# Properties predicted by machine learning for known or invented materials

We ran ML-r2SCAN shifted to the HSE06 gap + SOC on trigonal Ca$_{2}$(OH)$_{2}$ICl (space group P3m1) and found that its refractive index at 589 nm (E ⊥ c) is 1.81.
We ran ML-r2SCAN+rVV10 shifted to the HSE06 gap on trigonal KNaPoO$_{3}$ (space group P321) and found that its refractive index at 589 nm (E ⊥ c) is 1.90.
When tetragonal rubidium lithium manganese telluride (RbLiMnTe$_{2}$) (space group I$\bar{4}$m2) is calculated with ML-r2SCAN+rVV10 shifted to the HSE06 gap, the refractive index at 589 nm (E ⊥ c) is 2.48.
We ran ML-r2SCAN shifted to the HSE06 gap on tetragonal calcium palladium chloride (CaPdCl$_{4}$) (space group I$\bar{4}$m2) and found that its refractive index at 589 nm (E ⊥ c) is 1.98.
When tetragonal rubidium barium plutonium oxide (Rb$_{2}$BaPu$_{2}$O$_{7}$) (space group I4/mmm) is calculated with ML-r2SCAN shifted to the HSE06 gap, the refractive index at 589 nm (E ⊥ c) is 2.10.
We ran ML-r2SCAN shifted to the HSE06 gap + SOC on tetragonal potassium zinc bromide (K$_{3}$ZnBr$_{5}$) (space group I4/mcm) and found that its refractive index at 589 nm (E ⊥ c) is 1.76.
When Ag2MnSb2S6 (space group P-31m) is calculated with ML-r2SCAN shifted to the HSE06 gap, the refractive index at 589 nm (E ⊥ c) is 4.57.
When trigonal lithium hafnium fluoride (Li$_{2}$HfF$_{8}$) (space group P$\bar{3}$m1) is calculated with ML-r2SCAN shifted to the HSE06 gap, the refractive index at 589 nm (E ⊥ c) is 1.41.
When tetragonal potassium thallium strontium iodide (KTlSrI$_{4}$) (space group I$\bar{4}$) is calculated with ML-r2SCAN+U+rVV10 shifted to the HSE06 gap, the refractive index at 589 nm (E ⊥ c) is 2.02.
When rhombohedral yttrium dibromide (YBr$_{2}$) (space group R3m) is calculated with ML-r2SCAN+rVV10 shifted to the HSE06 gap, the refractive index at 589 nm (E ⊥ c) is 3.12.
We ran ML-r2SCAN shifted to the HSE06 gap on hexagonal samarium nickel indium sulfide (Sm$_{3}$NiInS$_{7}$) (space group P6$_{3}$) and found that its refractive index at 589 nm (E ⊥ c) is 2.61.
When rhombohedral potassium lutetium gallium bromide (K$_{2}$LuGaBr$_{6}$) (space group R3) is calculated with ML-r2SCAN+rVV10 shifted to the HSE06 gap, the refractive index at 589 nm (E ⊥ c) is 1.92.